Predictions of a model fitted to DFT for real and hypothetical materials

[ML-r2SCAN] film of Hf₅Sn₃ on Ge (001): γ_int = 0.16 J/m2
[ML-r2SCAN] film of Y₅Ge₃ on H-terminated diamond (001): γ_int = 1.31 J/m2
[ML-r2SCAN] film of Ti₃SiC₂ on ZnO (101̄0): γ_int = -3.10 J/m2
[ML-r2SCAN] film of Ni on N-terminated diamond (001): γ_int = 3.33 J/m2
[ML-r2SCAN] film of V on O-terminated diamond (001): γ_int = -5.25 J/m2
[ML-r2SCAN] film of Ni₃Sb on Ga₂AsSb (110): γ_int = 0.50 J/m2
[ML-r2SCAN] PtSn4 on AlP(001): γ_int = 0.84 J/m2
[ML-r2SCAN] film of TaC on ZnSe (001): γ_int = 0.91 J/m2